Within ML-DFT (r2SCAN), Ca3Zn4Al7 (C2/m, No. 12) is found to have an ω_p of 4.26 eV.